However they are worded, all statements below give machine-learned estimates of the named method's results, not calculations or measurements. Some random noise has been added.

Our ML-predicted hybrid DFT (HSE06) estimate of the binding energy (positive if they attract) (between neutral defects) for the (V_O + Si_Ga) complex in monoclinic InGaZnO4 (No. 10, an ordered alloy) is -0.6 eV.
The binding energy (positive if they attract) (between neutral defects) that ML-predicted hybrid DFT (HSE06) assigns to a defect pair of Sb incorporated on the O sublattice and interstitial H (Sb_O–H_i) in rutile tin(IV) oxide is 0.49 eV.
As for Co on Si's site next to interstitial Sc in 4H-SiC (P63mc), the binding energy (positive means attraction) for neutral pair from neutral constituents with ML-predicted hybrid DFT (HSE06) comes out at 4.96 eV.
Turning to a hafnium vacancy paired with a cobalt-on-hafnium substitution in o-hafnium oxide (Pca2₁), the ML-predicted hybrid DFT (HSE06) binding energy (positive if they attract) (between neutral defects) amounts to about -0.1 eV.
The ML-predicted hybrid DFT (HSE06) prediction for the binding energy of the first-neighbour pair formed by Ge on the Mo sublattice and one Hf atom in place of a host Mo atom in ML MoS2 (remark: all defects neutral) is about 0.9 eV.
